In₀.₁₂₅Al₀.₃₇₅Ga₀.₅N/In₀.₀₆₂₅Al₀.₀₆₂₅Ga₀.₈₇₅N heterojunction on a (0001) GaN substrate / ML-HSE06 + spin-orbit coupling (remark: this method failed a lab check) / CBO (In₀.₀₆₂₅Al₀.₀₆₂₅Ga₀.₈₇₅N − In₀.₁₂₅Al₀.₃₇₅Ga₀.₅N) -0.15 eV